Ag3SbSe3 (RT): ML-estimated photoemission threshold = 5.1 electron volts
Li3HfAl3S8 (RT): ML-estimated photoemission threshold = 6.9 electron volts